BaSr2F6 (space group I4/mmm), Y on Sr's site, in the growth that favours it most / ML-r²SCAN with HSE06 band edges (remark: further charges may be stable) / formation energy with Fermi level in mid gap -2.60 eV